Task: estimate the ML-r2SCAN+rVV10 result for a neutral sulfur vacancy in LaYIn₂S₆ (P1, triclinic) (S-rich).
Answer: ΔEf 2.5 eV

Q: What does ML-DFT (r2SCAN) give for a neutral silicon vacancy in RuSi₂ (Cmce, orthorhombic) (Si-rich)?
A: The ΔEf is 2.5 eV.

Task: estimate the ML-DFT (r2SCAN) result for a neutral Pa vacancy in Zr3Pa2 (P4/mbm) (Pa-rich).
Answer: ΔEf 2.4 eV

Q: What does ML-DFT (r2SCAN) give for a neutral carbon vacancy in H₁₁C₉SNO₂ (P-1, triclinic) (C-rich)?
A: The ΔEf is 0.2 eV.